Machine-learning estimates, not calculations

We ran ML-r²SCAN+rVV10 on LaGa₂(101̄2)/NdSF(001) (remark: this method failed a lab check: work of separation) and found that its W_sep is 1.3 J/m2.